Rough figures, taken from calculations and perturbed at random

BN (F-43m), Fe migration by the vacancy mechanism, zinc-blende, on B's site, paired with a vacancy of B, charge -3, unpaired electrons: 1 by approximate hybrid DFT (HSE06) => 3D migration barrier 4.48 eV